Estimates for ideal, clean interfaces

Ta2GaC(0001) [P6_3/mmc] on TiAl3(112) [I4/mmm] was studied in ML-r²SCAN+rVV10, where its work of separation equals 4.2 J/m².